A fitted model's guesses for real and hypothetical materials

ML-r2SCAN meta-GGA run on Tl4Ga2O9 (P21/c) finished: hole effective mass mp* = 5 m_e
ML-r2SCAN with hybrid band edges run on amorphous strontium oxide/4H-SiC gate stack (remark: a learned potential made the glass; this method failed a lab check) finished: conduction band offset ΔEc (positive if lower in the semiconductor) = -0.8 eV
ML-r2SCAN+rVV10 run on Pd5S2 (C2/c) finished: enthalpy of formation = -0.2 eV/atom
ML-r2SCAN meta-GGA run on Rb4Li2Al3CrH18 (P2/c) finished: enthalpy of formation = -0.3 eV/atom
ML-r2SCAN+rVV10 run on Mg3In18HgTe13 (P3), (0001) surface finished: surface formation energy = 0.3 J m⁻²
ML-r2SCAN meta-GGA run on Ta2NiPd (I4/mmm) finished: Drude plasma energy ħΩ_p = 5.9 eV
ML-r2SCAN+rVV10 with HSE06 band edges run on Cs2CuSi2AgS6 (P2_12_12_1), S-site N (remark: further charges may be stable) finished: acceptor ionization energy (0/-) = 1.1 eV
ML-r2SCAN meta-GGA run on ZrPt gate electrode on amorphous alumina (remark: a learned potential made the glass) finished: unrelaxed W_sep = 2.9 J m⁻²